Learned estimates of DFT results for possibly hypothetical materials

Q: What does ML-HSE06 + SOC give for the ZnxCd1−xS (x = 0.125)/MgS1−xTex (x = 0.375) heterojunction grown on GaSb(001) (remark: this method failed a lab check)?
A: The barrier height for holes going from Zn0.125Cd0.875S to MgS0.625Te0.375 is -0.38 eV.